# Output of a DFT surrogate for materials that may not exist (not simulated directly)

At the ML-r2SCAN+rVV10 with HSE06 band edges level, Pd$_{3}$Te$_{2}$(010) [Cmcm]/MgF$_{2}$(100) [P4$_{2}$/mnm] (remark: this method failed a lab check) shows a Φ$_{Bn}$ of 2.9 eV.